# Predictions of a model fitted to DFT (not first-principles results)

Calculations on cubic Cu6Sr5O8 in Im-3m, cubic with ML-r2SCAN yield a frequency of the highest phonon mode of 677 1/cm. With ML-r2SCAN, we obtain for triclinic CeZr5Si6SnGe2B in P-1, triclinic an imaginary part of the dielectric constant at a wavelength of 633 nm of 22.1.